Throughout this document, values are a machine-learned model's estimates of what the named functional would produce, not calculations or measurements. Some random noise has been added.

Note on a F_i-F_i pair in rutile GeO2 (P42/mnm): binding energy E_b for neutral pair from neutral constituents (energy cost of separating the pair) with surrogate HSE06 is about 1.9 eV.
The best-site segregation energy (interface minus semiconductor interior) that surrogate r2SCAN assigns to Se occupying one Si site at the buried interface of a-Nb2O5-covered Si(001) (remark: an idealized interface; a learned potential made the glass) is -1.8 eV.
The short answer is that the surrogate r2SCAN relaxed work of separation (cost per unit area of detaching the film, with the impurity on the more favourable face) for an overlayer of Y(0001) on MgO(001) with S at a coverage of 0.75 ML at the buried interface (remark: not checked against measurements) is about 0.30 J/m².
With exchange and correlation described by surrogate r2SCAN, the bulk-to-interface transfer energy (dopant energy at the best interface site minus that in the semiconductor) for Sb on the Si sublattice at the boundary between Si(110) and a film of Be5Au (relaxed from COD 1510596) (remark: an idealized interface) is -1.0 eV.
Evaluating the energy of segregation (dopant at the optimal interface site minus dopant in the semiconductor) for an extra Mn atom between lattice sites at the buried interface of V3Sn (relaxed from COD 1540204)-covered Si(111) (remark: an idealized interface) with surrogate r2SCAN gives -2.04 eV.
In surrogate HSE06, the binding energy for neutral defects (> 0 is attractive) associated with substitutional Ca on the Ga site complexed with interstitial Ag in beta-gallium oxide (C2/m, No. 12) is about 3.7 eV.
For the complex formed by a vanadium interstitial and a lithium dopant on a germanium site in zinc-blende SiGe (an ordered alloy), the binding energy Eb (> 0 is attractive) for neutral pair from neutral constituents at the surrogate HSE06 level of theory is 2.4 eV.
The table lists the surrogate r2SCAN relaxed separation work (lower of the values for leaving the impurity on the film or on the substrate) for TiN(001)/VB(101) with 4.4 N atoms per square nanometre between film and substrate (remark: not checked against measurements) as about 2.11 J/m².
If surrogate r2SCAN is used for the Hf interstitial at the interface of Si(111) with an overlayer of TiOs (remark: an idealized interface), the resulting segregation energy per atom (most stable interface position minus a position inside the semiconductor) is -3.46 eV.
Density functional theory with surrogate HSE06 puts the E_bind (> 0 is attractive) for neutral defects for the silver-chromium pair (Ag_Si–Cr_i) in zinc-blende Si0.5Ge0.5 (F-43m, an ordered alloy) at 1.8 eV.
Q: What is the surrogate HSE06 binding energy (positive if they attract) (between neutral defects) for Pd on Si's site next to interstitial Co in diamond cubic Si (Fd-3m)? A: 1.87 eV.
In surrogate HSE06, the incremental binding energy (separate cluster and interstitial minus the combined complex, all neutral) associated with diamond cubic Si (Fd-3m) containing the Ti interstitial attached to a complex of one vacancy and three Ge on adjoining lattice sites is 2.88 eV.
[surrogate HSE06] The binding energy (energy released on pairing) for neutral defects for the Te-Al pair (Te_N–Al_Ga) in GaN (gallium nitride) is 1.2 eV.
If you need the binding energy of the complex (isolated defects minus complex) for neutral pair from neutral constituents for a F–Au defect pair (F_{O}–Au_{i}) in monoclinic ordered Hf0.5Zr0.5O2 (Pc, #7, long-range-ordered alloy), surrogate HSE06 gives about 2.8 eV.
For the Pt(001)/RuO2(101) boundary decorated with 1.2e15 F atoms per square centimetre (remark: this method has passed no lab check, and failed one on pairs that react), the interfacial work of separation expected from surrogate r²SCAN+rVV10 is about 2.1 J/m².
